Crystal, Space group, Functional, Result
TiMnC2O6, P2/c, ML-r2SCAN+U, hole mass 10 m_e
C6H4BF3O2, P-1, ML-r2SCAN+rVV10, hole mass 5 m_e
Gd2GeB2O8, #63, ML-DFT-r2SCAN, hole mass 6 m_e
Sc5Gd2Nd3O15, #62, ML-DFT-r2SCAN, hole mass 3 m_e
CaTiSnO10As2, #4, "ML-r2SCAN+rVV10, averaged at 300 K", mean hole mass 5 mₑ
PbYTlBr6, #163, ML-r2SCAN+rVV10, hole mass 1.0 m_e
LiSrTiF6, Cc, ML-r2SCAN+U, hole mass 42 m_e
PbSr3SeS3, #129, ML-DFT-r2SCAN, hole mass 0.18 m_e
Zr2N2Te, #9, ML-DFT-r2SCAN, hole mass 0.5 m_e
ScRbBr4, #15, ML-r2SCAN+rVV10, hole mass 2.8 m_e
NpPbTl2Se4, #2, ML-r2SCAN+rVV10, hole mass 0.7 m_e
In3Y2ScTe6, #12, ML-r2SCAN+rVV10, hole mass 0.19 m_e
Cu3Ga2Se6O18, #14, ML-DFT-r2SCAN, hole mass 23 m_e
CoYF6, #148, ML-DFT-r2SCAN, hole mass 24 m_e
ordered SrSe0.25S0.75, #223, ML-r2SCAN+rVV10, hole mass 0.8 m_e
Fr3VCl6·4H2O, Immm, ML-r2SCAN+U, hole mass 14 m_e
BiNaGeTe3, #156, ML-r2SCAN+rVV10, hole mass 0.8 m_e
V16Si8O39, #142, ML-r2SCAN+U, hole mass 16 m_e
NbAcCa2N4, #31, ML-DFT-r2SCAN, hole mass 2.0 m_e
C13H14Cl2N4OZn, #13, ML-r2SCAN+rVV10, hole mass 6 m_e
Lu2RaF8, #132, ML-DFT-r2SCAN, hole mass 6 m_e
C10H10N4IrS4, #2, ML-r2SCAN+rVV10, hole mass 7 m_e
Zn3In2Si4O14, Cm, ML-r2SCAN+U, hole mass 5 m_e
TcAl7Y24O48, #1, ML-DFT-r2SCAN, hole mass 29 m_e